Estimates, from a fitted model

# ML-estimated thermal conductivity [W/(cm K)]
YFe$_{4}$As$_{12}$ [Im-3, No. 204], 0.0318
BaZrSe$_{3}$, 0.0079
SrFPbBiSe$_{3}$, 0.0067
Na$_{6}$Sc$_{2}$Al$_{6}$Hg$_{4}$Te$_{19}$, 0.00450
K$_{8}$Cd$_{16.46}$Ag$_{1.54}$As$_{28}$, 0.0086
Eu$_{0.95}$Gd$_{0.05}$C$_{6}$, 0.245
LuAsRh, 0.067
Cu$_{3}$P$_{7}$Sn, 0.0326
Ho5Ni2N, 0.0379
HfMn$_{2}$P$_{12}$, 0.057
Sr$_{2.85}$Bi$_{5}$Hg$_{0.15}$S, 0.063
ScBSe3, 0.0383
Si$_{0.9}$Ge$_{2.1}$Br$_{3.71}$O$_{0.22}$, 0.0065
K2ZnSnTe4, 0.0072
Mg2Si0.396Sn0.044Ba0.55Bi0.01, 0.0114
GdCr$_{2}$Sn$_{2}$TeS$_{6}$, 0.0090
Sn$_{2}$O$_{5}$, 0.268
Ir$_{0.87}$Ta$_{0.13}$S$_{2}$, 0.095
HoZrAs, 0.111
TiNiPt, 0.160
Er$_{2}$Yb$_{2}$Ho$_{2}$Si$_{6}$O$_{21}$, 0.0401
NMgBi, 0.162
BaCr$_{4}$S$_{8}$, 0.0150